ML estimates for possibly hypothetical materials

At the ML-r²SCAN+rVV10 level, the (02-21) facet of TiSnCl6 (space group R3, rhombohedral) shows an E_vac − E_VBM of 7.09 eV.
At the ML-r2SCAN meta-GGA level, the (201) facet of Na6CN4 (space group P4_2/nmc, tetragonal) shows an E_vac − E_VBM of 2.06 eV.
According to ML-r2SCAN meta-GGA, the (110) facet of BaNi2S3 (space group Cmcm, orthorhombic) has an E_vac − E_VBM of 3.97 eV.
At the ML-r2SCAN meta-GGA level, the (10-14) surface of ZrPbO4 (space group R-3m) shows an E_vac − E_VBM of 7.03 eV.
According to ML-r²SCAN+rVV10, the (10-11) facet of TiGe3SeO10 (space group P3_121, trigonal) has an E_vac − E_VBM of 7.49 eV.
At the ML-r2SCAN meta-GGA level, the (20-1) facet of K2Zn2ThSiO4(AsO4)2 (space group C2/c, monoclinic) shows an E_vac − E_VBM of 5.97 eV.
At the ML-r²SCAN+rVV10 level, the (100) surface of Lu2Bi2Te5 (space group P4332) shows an E_vac − E_VBM of 4.86 eV.
At the ML-r²SCAN+rVV10 level, the (100) facet of Rb2SnO3 (space group Cmc2_1, orthorhombic) shows an E_vac − E_VBM of 3.79 eV.
At the ML-r2SCAN meta-GGA level, the (110) surface of AgAlTe2 (space group I-42d) shows an E_vac − E_VBM of 5.57 eV.
According to ML-r²SCAN+U, the (100) facet of BiVCrO7 (space group Pnma, orthorhombic) has an E_vac − E_VBM of 8.30 eV.
According to ML-r2SCAN meta-GGA, the (210) facet of Cd2GeO4 (space group Pnma, orthorhombic) has an E_vac − E_VBM of 6.81 eV.
At the ML-r2SCAN meta-GGA level, the (101) facet of ScInS3 (space group Pnma, orthorhombic) shows an E_vac − E_VBM of 6.28 eV.
At the ML-r2SCAN meta-GGA level, the (110) facet of Na2ZnF4 (space group Cmmm, orthorhombic) shows an E_vac − E_VBM of 6.79 eV.
According to ML-r2SCAN meta-GGA, the (10-1) facet of Na2Zr3O7 (space group P2_1/m, monoclinic) has an E_vac − E_VBM of 5.56 eV.
According to ML-r²SCAN+U, the (310) surface of DyFeWO6 (space group Pna21) (remark: 4f levels left out) has an E_vac − E_VBM of 6.54 eV.
At the ML-r2SCAN meta-GGA level, the (210) facet of YNiBi (space group F-43m, cubic) shows an E_vac − E_VBM of 3.66 eV.
According to ML-r²SCAN+rVV10, the (110) facet of ZnYGaO4 (space group P4_322, tetragonal) has an E_vac − E_VBM of 5.71 eV.
According to ML-r2SCAN meta-GGA, the (100) surface of MgZn3Te4 (space group P-43m) has an E_vac − E_VBM of 5.54 eV.
According to ML-r²SCAN+rVV10, the (001) surface of ZrVO4F (space group P4/n) has an E_vac − E_VBM of 8.98 eV.
At the ML-r²SCAN+rVV10 level, the (100) surface of Cs2RbBiTe3 (space group P213) shows an E_vac − E_VBM of 4.10 eV.
According to ML-r²SCAN+rVV10, the (100) facet of CdGeTe (space group Pnma, orthorhombic) has an E_vac − E_VBM of 4.60 eV.
According to ML-r2SCAN meta-GGA, the (100) surface of CoPt3O6 (space group Cmmm) has an E_vac − E_VBM of 5.59 eV.
At the ML-r2SCAN meta-GGA level, the (110) surface of Ga2Ge2Se7 (space group Cmc21) shows an E_vac − E_VBM of 5.88 eV.
At the ML-r2SCAN meta-GGA level, the (10-1) surface of CsH5P2O6 (space group C2/c) shows an E_vac − E_VBM of 7.22 eV.
At the ML-r²SCAN+rVV10 level, the (010) facet of GaOI (space group Pmn2_1, orthorhombic) shows an E_vac − E_VBM of 6.09 eV.
According to ML-r2SCAN meta-GGA, the (111) facet of Na2MgF4 (space group Pbam, orthorhombic) has an E_vac − E_VBM of 7.56 eV.
According to ML-r²SCAN+rVV10, the (10-1) facet of As2OS2 (space group P-1, triclinic) has an E_vac − E_VBM of 5.79 eV.
According to ML-r2SCAN meta-GGA, the (110) facet of Sr4O(O2)3 (space group C2/m, monoclinic) has an E_vac − E_VBM of 4.00 eV.
At the ML-r²SCAN+D4 level, the (001) facet of CdSc2Te4 (space group P2_1/c, monoclinic) shows an E_vac − E_VBM of 5.51 eV.
At the ML-r2SCAN meta-GGA level, the (13-1) surface of Fr12SiRu3S2O12 (space group Pm) shows an E_vac − E_VBM of 1.86 eV.
According to ML-r2SCAN meta-GGA, the (001) facet of baghdadite (Ca3ZrSi2O9) has an E_vac − E_VBM of 5.96 eV.
At the ML-r2SCAN meta-GGA level, the (10-1) facet of Na3YO4 (space group P2/c, monoclinic) shows an E_vac − E_VBM of 4.09 eV.